The following values are all machine-learning estimates of the named functional's results, rather than calculations or measurements. Some random noise has been added.

The table lists the ML-predicted r2SCAN bulk-to-interface transfer energy (dopant energy at the best interface site minus that in the semiconductor) for the Na_i defect at the plane of contact between MgIn and Si(100) (remark: an idealized interface) as -1.48 eV.
This section concerns Si on Zn's site next to interstitial Na in ZnTe (F-43m), whose pair binding energy for neutral defects (isolated defects minus complex) in ML-predicted HSE06 is 0.65 eV.
The binding energy E_b (positive means attraction) for neutral defects for the Ni-Ru pair (Niᵢ–Ruᵢ) in zinc-blende Si₀.₅Ge₀.₅ (ordered alloy), according to ML-predicted HSE06, is about 0.7 eV.
Within the ML-predicted HSE06 approximation, the complex binding energy (neutral pair from neutral constituents, energy cost of separating the pair) for a tellurium dopant on a sulfur site next to interstitial sulfur (Te_S–Sᵢ) in cubic zinc sulfide takes the value 0.02 eV.
We report the ML-predicted HSE06 binding energy (positive if they attract) (between neutral defects) for a Zr-on-Ga substitution complexed with a Nb-on-Ga substitution (ZrGa–NbGa) in beta-gallium sesquioxide as 0.07 eV.
Within ML-predicted r2SCAN, the segregation energy (minimum dopant energy over interface sites minus its energy within the semiconductor) for the BaGe$_{6}$/Si(110) interface with the Al_i defect (remark: an idealized interface) comes to -2.1 eV.
The complex binding energy for neutral defects (positive if bound) for substitutional tellurium on the oxygen site next to fluorine in an interstitial position in beta-gallium oxide (#12), according to ML-predicted HSE06, is about 0.46 eV.
Going by ML-predicted r2SCAN, the solute segregation energy (energy with the dopant at its preferred interface site less that with it in the semiconductor) for the YSn$_{3}$/Ge(100) heterointerface hosting the Na_i defect (remark: an idealized interface) should be -1.45 eV.
For the work of adhesion (energy per area to part the interface into relaxed surfaces, leaving the impurity where the energy is lower) for Bi(0001) in contact with MnP-structured NiSi(011) across an interface containing an amount of aluminum equivalent to 1.29 ML (remark: not checked against measurements), the ML-predicted r2SCAN value is 0.75 J/m^2.
For reference, the ML-predicted HSE06 neutral-pair binding energy for an adsorbed scandium atom paired with a single aluminum atom replacing Te at nearest-neighbour distance in ML MoTe$_{2}$ is 0.5 eV.
Turning to the Co-Ni pair (Co_i–Ni_i) in GaAs, the ML-predicted HSE06 pairing energy (positive if bound) for neutral pair from neutral constituents amounts to 0.7 eV.
Entry for an overlayer of Cr(110) on sinoite-structured Si$_{2}$N$_{2}$O(110) with an amount of nitrogen equivalent to 0.83 ML at the buried interface (remark: this method failed its lab check): ML-predicted r²SCAN+rVV10 relaxed film-substrate work of separation = 1.4 J/m^2.
Note on B on Ge's site next to Na on Ge's site in zinc-blende SiGe (F-43m, an ordered alloy): binding energy (positive if they attract) (between neutral defects) with ML-predicted HSE06 is about 1.0 eV.
The ML-predicted HSE06 functional places the binding energy (positive if they attract) (between neutral defects) for a complex of a Mo interstitial defect and Hf at a substitutional site in Si at 1.8 eV.
The ML-predicted r²SCAN+rVV10 value of the relaxed interfacial work of separation for the Bi(0001)/tugarinovite-structured MoO$_{2}$(-101) interface with chlorine at 1.50 monolayer coverage (remark: this method has passed no lab check, and failed one on pairs that react) is 0.29 J/m^2.
For an Ag–Ru defect pair (Ag<sub>i</sub>–Ru<sub>i</sub>) in germanium (Ge), we find the ML-predicted HSE06 pairing energy (positive if bound) for neutral pair from neutral constituents to be 1.2 eV.
